Within ML-DFT (r2SCAN), In5Ta (Cm) is found to have a Drude plasma frequency of 4.03 eV.